Surrogate-model predictions for possibly hypothetical materials (not calculations).

We ran ML-DFT (r2SCAN) on Ag2Ti8Al (space group P2/m) and found that its hydrostatic bulk modulus is 111 GPa.